Estimates from a network trained on simulations for real and hypothetical materials.

Crystal  Method  Remark  Gravimetric density [g/cm^3]
amorphous 42.6Nb2O5·45GeO2·12.4Y2O3  ML-r2SCAN+rVV10  a learned potential made the glass  4.44